The numbers that follow are not calculations or measurements: all are machine-learned estimates of what the specified method would give. Some random noise has been added.

The entry for the Bi(0001)-on-Ta-terminated Ta$_{2}$AlC(0001) (211 MAX type) interface carrying chlorine at 6.5 atoms per nm² (remark: this method has passed no lab check, and failed one on pairs that react) records the ML-r2SCAN+rVV10 relaxed interfacial work of separation as about 0.37 J/m².
Note on a layer of Rh(001) on a substrate of ThO$_{2}$(111) (fluorite type) with an amount of carbon equivalent to 0.27 ML sandwiched between them (remark: this method failed a lab check: a work of adhesion's change between two substrates): relaxed separation energy per unit area with ML-r2SCAN+rVV10 is about 1.22 J/m².
ML-r2SCAN+rVV10 predicts the work of separation (relaxed separated slabs minus the joined interface, per unit area, with the impurity on its preferred side) for B-terminated TaB$_{2}$(0001) (aluminium diboride type) coated with Pb(111), with 12.1 oxygen atoms per square nanometre at the boundary (remark: this method has passed no lab check, and failed one on pairs that react) to be 1.2 J/m².
Method: ML-r2SCAN+rVV10; property: impurity-modified work of separation; structure: the RuAl(110)-on-TaB(111) (CrB type) interface carrying hydrogen at 0.81 monolayer coverage (remark: this method has passed no lab check, and failed one on pairs that react); value: 2.5 J/m².
Based on ML-r2SCAN+rVV10, the relaxed work of adhesion for Ru(0001)/BaSO$_{4}$(100) (baryte type) with an amount of hydrogen equivalent to 0.88 ML between film and substrate (remark: this method failed a lab check: a work of adhesion's change between two substrates) is estimated at 0.44 J/m².
Within ML-r2SCAN+rVV10, the relaxed adhesion energy (work per area to split the interface, minimized over which surface keeps the impurity) for a layer of Pt(111) on a substrate of SnO$_{2}$(101) (rutile type) with sulfur at a dose of 7.4e14 cm^-2 sandwiched between them (remark: this method failed a lab check: a work of adhesion's change between two substrates) comes to about 0.49 J/m².
Modelling the TiN(001)/NiSi$_{2}$(110) (fluorite type) interface with 0.39 ML of nitrogen (remark: this method has passed no lab check, and failed one on pairs that react) with ML-r2SCAN+rVV10, one finds that the work of separation after relaxation is about 2.8 J/m².
System: CoAl(110)/TiSi$_{2}$(111) (C54 structure) with 7.8 atoms/nm² of sulfur between film and substrate (remark: this method has passed no lab check, and failed one on pairs that react); functional: ML-r2SCAN+rVV10; separation energy per unit area (after relaxation, impurity kept on the side that minimizes the energy): 1.2 J/m².
For the relaxed interfacial work of separation for Hf-terminated SrHfO$_{3}$(101) (orthorhombic perovskite type) coated with W(110), with sulfur at 3.0 atoms per nm² at the boundary (remark: this method failed a lab check: a work of adhesion's change between two substrates), the ML-r2SCAN+rVV10 value is about 0.8 J/m².
Based on ML-r2SCAN, the work of adhesion (energy per area to part the interface into relaxed surfaces, leaving the impurity where the energy is lower) for a film of La(111) on VB(101) (CrB type) with 2.0 atoms/nm² of nitrogen at the interface (remark: not checked against measurements) is estimated at about 2.31 J/m².
In ML-r2SCAN, the interfacial work of separation associated with Be(0001) on KBr(110) (rock salt type) with hydrogen at a coverage of 1/3 ML where the two meet (remark: not checked against measurements) is 0.2 J/m².
Next is an overlayer of CuZn(110) on MgO(110) (rock salt type) with 9.4 nitrogen atoms per square nanometre at the buried interface (remark: not checked against measurements), where ML-r2SCAN puts the work of separation after relaxation at 0.9 J/m².
With ML-r2SCAN+rVV10, the relaxed adhesion energy (work per area to split the interface, minimized over which surface keeps the impurity) for ZrO$_{2}$(101) (tetragonal zirconia structure) coated with Ni(001), with 9.9e14 atoms/cm² of oxygen at the boundary (remark: this method failed a lab check: a work of adhesion's change between two substrates) is 0.97 J/m².
For the work of separation (relaxed, with the impurity staying on whichever surface gives the lower energy) of a film of Re(0001) on TiO$_{2}$(101) (rutile structure) with 3.0e14 chromium atoms per square centimetre at the interface (remark: not checked against measurements), ML-r2SCAN yields 1.8 J/m².
Checked the ML-r2SCAN+rVV10 work of separation (relaxed separated slabs minus the joined interface, per unit area, with the impurity on its preferred side) for Ag(001) on HfO$_{2}$(210) (polar orthorhombic hafnia structure) with 2.6 atoms/nm² of hydrogen trapped beneath the film (remark: this method failed a lab check: a work of adhesion's change between two substrates) and got 0.9 J/m².
The ML-r2SCAN result for the relaxed separation work (lower of the values for leaving the impurity on the film or on the substrate) of a film of Ag(111) on Ni$_{2}$Si(210) (Co2Si type) with a sheet density of 1.3e15 nitrogen atoms per cm² at the interface (remark: not checked against measurements) is about 0.8 J/m².
Within the ML-r2SCAN approximation, the relaxed separation work for a layer of Pt(111) on a substrate of B-terminated TiB$_{2}$(0001) (aluminium diboride type) with hydrogen at a coverage of 0.56 ML sandwiched between them (remark: not checked against measurements) takes the value 0.9 J/m².
Method: ML-r2SCAN; property: work of separation (relaxed, with the impurity staying on whichever surface gives the lower energy); structure: a film of Pd(111) on La$_{2}$O$_{3}$(0001) (A-type sesquioxide type) with 0.56 ML of oxygen at the interface (remark: not checked against measurements); value: 0.9 J/m².
